At the ML-r2SCAN+rVV10 level, BeMg26O27 (Fm-3m) shows an enthalpy of formation of -3.03 eV per atom.
At the ML-r2SCAN meta-GGA level, Sn3Ti2RuB2O9N2 (P3) shows an enthalpy of formation of -2.06 eV per atom.
According to ML-r2SCAN+rVV10, Rb3Li2NpCl9 (P-3m1) has an enthalpy of formation of -2.25 eV per atom.
According to ML-r2SCAN+rVV10, Sn2La6SbSe3 (C2/m) has an enthalpy of formation of -1.71 eV per atom.
According to ML-r2SCAN meta-GGA, Mn2Au3 (I4/mmm) has an enthalpy of formation of -0.30 eV per atom.
According to ML-r2SCAN+rVV10, PtK2N12 (P2_13) has an enthalpy of formation of 0.11 eV per atom.
According to ML-r2SCAN meta-GGA, Sn5MnHfSb7 (Cmmm) has an enthalpy of formation of -0.05 eV per atom.
At the ML-r2SCAN+rVV10 level, Bi2AuBa7O2 (I4/mmm) shows an enthalpy of formation of -1.58 eV per atom.
According to ML-r2SCAN meta-GGA, TlMnSrH6 (F-43m) has an enthalpy of formation of -0.22 eV per atom.
At the ML-r2SCAN meta-GGA level, Ni23La6 (R-3m) shows an enthalpy of formation of -0.21 eV per atom.
At the ML-r2SCAN+U level, KNiSb2O8 (P-3) shows an enthalpy of formation of -1.29 eV per atom.
At the ML-r2SCAN meta-GGA level, Pd5Ge (C2/m) shows an enthalpy of formation of -0.27 eV per atom.
At the ML-r2SCAN meta-GGA level, CsInW2O8 (P4/mmm) shows an enthalpy of formation of -2.22 eV per atom.
According to ML-r2SCAN meta-GGA, Sr2YScZnIn2Cu (F-43m) has an enthalpy of formation of -0.32 eV per atom.
According to ML-r2SCAN meta-GGA, Sc5PS5 (C2/m) has an enthalpy of formation of -2.13 eV per atom.
According to ML-r2SCAN meta-GGA, Sr3Cr3Ni6O19 (Cmcm) has an enthalpy of formation of -1.86 eV per atom.